{"compound": "V2BaTeO8", "space_group": "P21/c, no. 14", "system": "Eu atom occupying a Ba lattice site, optimal growth conditions for forming the defect", "method": "ML-r²SCAN with HSE06 band edges", "remark": "further charges may be stable", "formation energy with Fermi level at valence band top (charge 0) [eV]": 0.60}
{"compound": "Zn2SrO3", "space_group": "Immm, no. 71", "system": "Cl atom occupying an O lattice site, optimal growth conditions for forming the defect", "method": "ML-r²SCAN with HSE06 band edges", "remark": "further charges may be stable", "formation energy with Fermi level at valence band top (charge 0) [eV]": 2.99}
{"compound": "AuAg4In4NbS9O2", "space_group": "C2, no. 5", "system": "Cl atom occupying an O lattice site, optimal growth conditions for forming the defect", "method": "ML-r²SCAN+rVV10 with HSE06 band edges", "remark": "further charges may be stable", "formation energy with Fermi level at valence band top (charge 0) [eV]": 1.74}
{"compound": "CuBSe2", "space_group": "I-42d, no. 122", "system": "Br atom occupying a Se lattice site, optimal growth conditions for forming the defect", "method": "ML-r²SCAN with HSE06 band edges", "remark": "further charges may be stable", "formation energy with Fermi level at valence band top (charge 0) [eV]": 2.55}
{"compound": "In3AlP4", "space_group": "P-43m", "system": "Al vacancy, in the growth that favours it most", "method": "ML-r²SCAN with HSE06 band edges", "remark": "further charges may be stable", "formation energy with Fermi level at valence band top (charge 0) [eV]": 3.30}
{"compound": "Ba3(LaO3)P", "space_group": "P63/mmc", "system": "O vacancy, in the growth that favours it most", "method": "ML-r²SCAN with HSE06 band edges", "remark": "further charges may be stable", "formation energy with Fermi level at valence band top (charge 0) [eV]": 0.87}
{"compound": "CdLaCsTe3", "space_group": "Cmcm, no. 63", "system": "Cd-on-Cs antisite defect, optimal growth conditions for forming the defect", "method": "ML-r²SCAN+rVV10 with HSE06 band edges", "remark": "further charges may be stable", "formation energy with Fermi level at valence band top (charge 0) [eV]": 1.47}
{"compound": "Al2S3", "space_group": "I41/amd", "system": "N on S's site, in the growth that favours it most", "method": "ML-r²SCAN with HSE06 band edges", "remark": "further charges may be stable", "formation energy with Fermi level at valence band top (charge 0) [eV]": 2.34}
{"compound": "γ-manganese tetraphosphide", "system": "C atom occupying a P lattice site, optimal growth conditions for forming the defect", "method": "ML-r²SCAN with HSE06 band edges", "remark": "further charges may be stable", "formation energy with Fermi level at valence band top (charge 0) [eV]": 2.20}
{"compound": "MoSe4", "space_group": "P-1, no. 2", "system": "Se vacancy, optimal growth conditions for forming the defect", "method": "ML-r²SCAN+rVV10 with HSE06 band edges", "remark": "further charges may be stable", "formation energy with Fermi level at valence band top (charge 0) [eV]": 0.81}
{"compound": "ordered GaAs0.5P0.5", "space_group": "P-4m2, no. 115", "system": "Si atom occupying a Ga lattice site, optimal growth conditions for forming the defect", "method": "ML-r²SCAN with HSE06 band edges", "remark": "further charges may be stable", "formation energy with Fermi level at valence band top (charge 0) [eV]": 1.28}
{"compound": "MgY2S4", "space_group": "P21/m, no. 11", "system": "Mg vacancy, optimal growth conditions for forming the defect", "method": "ML-r²SCAN+rVV10 with HSE06 band edges", "remark": "further charges may be stable", "formation energy with Fermi level at valence band top (charge 0) [eV]": 2.06}
{"compound": "Bi4Cu3La3", "space_group": "I-43d, no. 220", "system": "Mg atom occupying a La lattice site, optimal growth conditions for forming the defect", "method": "ML-r²SCAN+rVV10 with HSE06 band edges", "remark": "further charges may be stable", "formation energy with Fermi level at valence band top (charge 0) [eV]": 1.31}
{"compound": "Fe2P4O13", "space_group": "C2/c", "system": "O vacancy, in the growth that favours it most", "method": "ML-r²SCAN with HSE06 band edges", "remark": "further charges may be stable", "formation energy with Fermi level at valence band top (charge 0) [eV]": 1.39}
{"compound": "Cu2AgPS4", "space_group": "Pmn21, no. 31", "system": "vanadium atom occupying a Cu lattice site, optimal growth conditions for forming the defect", "method": "ML-r²SCAN with HSE06 band edges", "remark": "further charges may be stable", "formation energy with Fermi level at valence band top (charge 0) [eV]": 2.88}
{"compound": "HfLu2S5", "space_group": "Pnma, no. 62", "system": "Al atom occupying a Hf lattice site, optimal growth conditions for forming the defect", "method": "ML-r²SCAN with HSE06 band edges", "remark": "further charges may be stable", "formation energy with Fermi level at valence band top (charge 0) [eV]": 1.49}
{"compound": "ZnBa2Sb2", "space_group": "Ibam, no. 72", "system": "K atom occupying a Ba lattice site, optimal growth conditions for forming the defect", "method": "ML-r²SCAN+rVV10 with HSE06 band edges", "remark": "further charges may be stable", "formation energy with Fermi level at valence band top (charge 0) [eV]": 0.50}
{"compound": "tin diselenide (SnSe2)", "space_group": "I-42d, no. 122", "system": "Sb atom occupying a Sn lattice site, optimal growth conditions for forming the defect", "method": "ML-r²SCAN+rVV10 with HSE06 band edges", "remark": "further charges may be stable", "formation energy with Fermi level at valence band top (charge 0) [eV]": 0.75}
{"compound": "gallium phosphide (GaP)", "space_group": "F-43m, no. 216", "system": "Si atom occupying a Ga lattice site, optimal growth conditions for forming the defect", "method": "ML-r²SCAN with HSE06 band edges", "remark": "further charges may be stable", "formation energy with Fermi level at valence band top (charge 0) [eV]": 1.28}
{"compound": "Sn2HgBaAs4", "space_group": "I-4, no. 82", "system": "H interstitial, optimal growth conditions for forming the defect", "method": "ML-r²SCAN+rVV10 with HSE06 band edges", "remark": "further charges may be stable", "formation energy with Fermi level at valence band top (charge 0) [eV]": 1.08}
{"compound": "Ba2AgSb", "space_group": "Fm-3m", "system": "Se on Sb's site, in the growth that favours it most", "method": "ML-r²SCAN+rVV10 with HSE06 band edges", "remark": "further charges may be stable", "formation energy with Fermi level at valence band top (charge 0) [eV]": 1.23}
{"compound": "WCu2O4", "space_group": "P-1, no. 2", "system": "H interstitial, optimal growth conditions for forming the defect", "method": "ML-r²SCAN with HSE06 band edges", "remark": "further charges may be stable", "formation energy with Fermi level at valence band top (charge 0) [eV]": 1.55}
{"compound": "Mg2CdTe3", "space_group": "P1", "system": "Te vacancy, in the growth that favours it most", "method": "ML-r²SCAN+rVV10 with HSE06 band edges", "remark": "further charges may be stable", "formation energy with Fermi level at valence band top (charge 0) [eV]": 2.18}
{"compound": "Bi2BaO4", "space_group": "C2/m, no. 12", "system": "N atom occupying an O lattice site, optimal growth conditions for forming the defect", "method": "ML-r²SCAN+rVV10 with HSE06 band edges", "remark": "further charges may be stable", "formation energy with Fermi level at valence band top (charge 0) [eV]": 3.37}
{"compound": "Cu3Y3Sb4", "space_group": "I-43d, no. 220", "system": "vanadium atom occupying a Cu lattice site, optimal growth conditions for forming the defect", "method": "ML-r²SCAN with HSE06 band edges", "remark": "further charges may be stable", "formation energy with Fermi level at valence band top (charge 0) [eV]": 2.22}
{"compound": "zinc silicon phosphide (ZnSiP2)", "space_group": "I-42d, no. 122", "system": "C atom occupying a P lattice site, optimal growth conditions for forming the defect", "method": "ML-r²SCAN with HSE06 band edges", "remark": "further charges may be stable", "formation energy with Fermi level at valence band top (charge 0) [eV]": 2.50}
{"compound": "DyPS4", "space_group": "I41/acd, no. 142", "system": "N atom occupying a S lattice site, optimal growth conditions for forming the defect", "method": "ML-r²SCAN with HSE06 band edges", "remark": "further charges may be stable", "formation energy with Fermi level at valence band top (charge 0) [eV]": 2.28}
{"compound": "magnesium metastannate (MgSnO3)", "space_group": "R-3, no. 148", "system": "O self-interstitial, optimal growth conditions for forming the defect", "method": "ML-r²SCAN with HSE06 band edges", "remark": "further charges may be stable", "formation energy with Fermi level at valence band top (charge 0) [eV]": 3.25}
{"compound": "IrMg2Se4", "space_group": "Pnma, no. 62", "system": "N atom occupying a Se lattice site, optimal growth conditions for forming the defect", "method": "ML-r²SCAN with HSE06 band edges", "remark": "further charges may be stable", "formation energy with Fermi level at valence band top (charge 0) [eV]": 3.27}
{"compound": "HfGa2Sr3O8", "space_group": "P-3m1, no. 164", "system": "O vacancy, optimal growth conditions for forming the defect", "method": "ML-r²SCAN with HSE06 band edges", "remark": "further charges may be stable", "formation energy with Fermi level at valence band top (charge 0) [eV]": 1.23}
{"compound": "Ga2SiS", "space_group": "I-42d", "system": "P on Si's site, in the growth that favours it most", "method": "ML-r²SCAN with HSE06 band edges", "remark": "further charges may be stable", "formation energy with Fermi level at valence band top (charge 0) [eV]": 1.52}
{"compound": "ordered W0.875Mo0.125Se2", "space_group": "P-6m2, no. 187", "system": "Se-on-Mo antisite defect, optimal growth conditions for forming the defect", "method": "ML-r²SCAN+rVV10 with HSE06 band edges", "remark": "further charges may be stable", "formation energy with Fermi level at valence band top (charge 0) [eV]": 2.92}